Zn2HfGeO6 (C2/m), (71-1) face
functional: ML-r2SCAN+U
ionization energy: 6.97 eV

Li2CaSiO4 (Pmn21), (230) surface
functional: ML-r2SCAN meta-GGA
ionization energy: 5.20 eV

AgZnTlTe3 (P1), (110) face
functional: ML-r2SCAN meta-GGA
ionization energy: 5.19 eV

Ga2GeTe (I-42d), (110) face
functional: ML-r2SCAN meta-GGA
ionization energy: 4.84 eV

K3ScSb2Se6 (C2/m), (010) face
functional: ML-r2SCAN+rVV10
ionization energy: 4.32 eV

Ba2Hf3S8 (C2/m), (001) face
functional: ML-r2SCAN meta-GGA
ionization energy: 4.30 eV

Ca3TaN3 (Cmcm), (101) face
functional: ML-r2SCAN meta-GGA
ionization energy: 2.64 eV

Ti4NbNi12Ge3O28 (Cc), (33-1) face
functional: ML-r2SCAN meta-GGA
ionization energy: 4.53 eV